Machine-learning estimates, not calculations

A vacancy of O next to interstitial vanadium (V, which isn't a vacancy) in MgO (Fm-3m) was studied in estimated HSE06 hybrid DFT, where its binding energy Eb (V(O)⁰ + vanadiumᵢ⁰ → (V(O)-vanadiumᵢ)⁰, positive = bound) equals 1.21 eV.

P on Ge's site next to interstitial vanadium (V, which isn't a vacancy) in α-quartz GeO2 (P3121) was studied in surrogate HSE06 hybrid DFT, where its binding energy Eb (P(Ge)⁺ + vanadiumᵢ⁺ → (P(Ge)-vanadiumᵢ)²⁺, positive = bound) equals -0.46 eV.